# Values estimated by a neural network

Calculations on glassy AlLuLaZrOx (Al:Lu:La:Zr = 28:26:25:21) with ML-r2SCAN+rVV10 (remark: a learned potential made the glass) yield an E-modulus of 110 GPa.
With ML-DFT (r2SCAN), we obtain for InLaNa2S4 (space group P2/m) an electron band mass of 0.43 m₀.
Calculations on the (013) surface plane of ordered UGe1.5Si1.5 (space group Pmmm) with ML-DFT (r2SCAN) yield a surface energy of 1.18 J/m^2.
Calculations on Cu3Si (space group Cmmm) with ML-DFT (r2SCAN) yield a modulus of rigidity (G) of 56 GPa.
With ML-DFT (r2SCAN), we obtain for AlOs2As (space group Fm-3m) a modulus of rigidity (G) of 90 GPa.
Calculations on Y3Ag2Ga (space group P-4) with ML-DFT (r2SCAN) yield an estimated band-gap energy of 0.00 eV.
With ML-r2SCAN+rVV10, we obtain for a dilute Co dopant in Bi-II a dissolution energy from the elemental solute of 1.84 eV.
Calculations on CrKAs2O7 (space group P21/c) with ML-r2SCAN+U yield a heat of formation of -1.83 eV per atom.
Calculations on Nb3V on amorphous HfO2 with ML-DFT (r2SCAN) (remark: a learned potential made the glass) yield a rigid work of separation of 3.22 J/m^2.
Calculations on ZrO(TeO3) (space group P21/m) with ML-r2SCAN+D4 yield a static relative permittivity of 18.4.
With ML-hybrid DFT (HSE06), we obtain for HfSrNaSbO6 (space group P42/mmc) (remark: without LO-TO splitting) a top zone-centre optical mode of 881 cm⁻¹.
Calculations on the junction between In0.1875Al0.0625Ga0.75As and Al0.25Ga0.75As on a (110) Ge substrate with ML-HSE06 + SOC (remark: this method failed a lab check) yield a ΔE_v (In0.1875Al0.0625Ga0.75As relative to Al0.25Ga0.75As) of 0.21 eV.